Crystal, Symmetry, System, Method, Remark, (0/−) charge transition level above the VBM [eV]
Ga2Te3 (gallium sesquitelluride), #9, zinc on the gallium site, ML-DFT-HSE06, further charges may be stable, 0.03